Estimates, from a fitted model

# ML-estimated hardness [GPa]; ML-estimated total thermal conductivity [W/mK]; ML-estimated Debye temperature [kelvins]; ML-estimated coefficient of linear thermal expansion [10⁻⁶/K]
Ti4.17Mg0.83Sn3 (P63/mcm, hexagonal): 4.76, 4.98, 347, 12.2
Bi3Ga5O12: 6.7, 3.95, 378, 9.3
CoB2Pd2: 8.8, 21.6, 378, 11.7
Tm0.82Ta0.1Bi0.27Ga0.81: 4.25, 11.1, 243, 13.3
Ho3Ga: 1.91, 6.7, 199, 11.5
Nb3.8Ge0.2: 3.06, 19.3, 284, 8.1
Pr0.94Sm0.06B5.87: 24.2, 64, 673, 6.1
Na2NiV4Pb2O14: 4.20, 1.57, 340, 13.5
VFe4Co: 5.4, 19.5, 459, 10.9
Tl3PS3: 0.498, 0.451, 121, 23.7
Li2B2Al (Cmmm): 5.7, 26.9, 709, 18.1
Cr0.3FeCo1.7Ge: 5.9, 24.5, 406, 11.5
LiBrO3: 2.56, 1.43, 322, 43.2
In0.25Sn0.75: 0.470, 36.3, 156, 21.8
InCoTiFeNi: 5.6, 9.9, 338, 12.8
Eu2YbNbO7: 9.6, 2.17, 407, 7.5